compound & symmetry & case & theory & remark & result \\
\hline
V3O4Cl2 & R-3c & - & ML-PBEsol+U & - & static dielectric constant ε$_{0}$ 12.8 \\
In0.125Ga0.875As0.1875Sb0.8125/In0.3125Al0.6875Sb on InP(110) & - & - & ML-HSE06 + spin-orbit coupling & this method failed a lab check & VBM of In$_{0.125}$Ga$_{0.875}$As$_{0.1875}$Sb$_{0.8125}$ relative to In$_{0.3125}$Al$_{0.6875}$Sb 0.07 eV \\
InHf$_{2}$N & P6$_{3}$/mmc & - & ML-DFT-r2SCAN & - & intraband plasma energy at the r2SCAN level 4.14 eV \\
Tl2S3 & Pnma & - & ML-DFT-HSE06 & - & electronic dielectric constant 8.7 \\
In0.6875Al0.3125As0.9375P0.0625/ZnSe0.375Te0.625 on InP(001) & - & - & ML-HSE06 + spin-orbit coupling & this method failed a lab check & VBM of In$_{0.6875}$Al$_{0.3125}$As$_{0.9375}$P$_{0.0625}$ relative to ZnSe$_{0.375}$Te$_{0.625}$ 0.09 eV \\
Ni(111)/rock salt-type MgO(001) interface & - & - & ML-r²SCAN+rVV10 & this method failed a lab check & ideal work of separation 0.98 J/m² \\
Hf$_{3}$Ge$_{2}$/6H-SiC(000$\bar{1}$) metal-semiconductor junction & - & - & ML-r²SCAN with HSE06 band edges & this method failed a lab check & barrier height Φ$_{Bn}$ 0.95 eV \\
Pd$_{2}$CuSr$_{2}$ & P2$_{1}$/m & - & ML-DFT-r2SCAN & - & shear modulus 22.2 GPa \\
amorphous Si69Ca12Ag11Y8 oxide & - & - & ML-r²SCAN+rVV10 & a learned potential made the glass & Young modulus 70 GPa \\
NbAl$_{3}$O$_{6}$ & C2/m & - & ML-PBE0 & - & electronic dielectric constant 3.68 \\
crystalline ZrNb on amorphous ZrO2 & - & - & ML-DFT-r2SCAN & a learned potential made the glass & work of separation W$_{sep}$ without relaxation 3.96 J/m² \\
a-HfO$_{2}$ with a crystalline WZrC$_{2}$ overlayer & - & - & ML-DFT-r2SCAN & a learned potential made the glass; this method failed a lab check & EWF 4.00 eV \\
Cs2Mg2BiSb & P4mm & neutral Mg vacancy, Mg-rich & ML-r²SCAN+rVV10 & - & ΔE$_{f}$ 2.38 eV \\
La$_{2}$BaS$_{4}$ & I4$_{1}$/amd & - & ML-DFT-HSE06 & - & electronic dielectric constant 4.97 \\
C$_{8}$H$_{2}$Cl$_{4}$F$_{2}$ & Amm2 & - & ML-r²SCAN+rVV10 & - & hole eff. mass 3.6 m0 \\
Re$_{4}$Cu$_{4}$I$_{3}$BrO$_{16}$ & R3m & - & ML-DFT-r2SCAN & - & hole eff. mass 6.8 m0 \\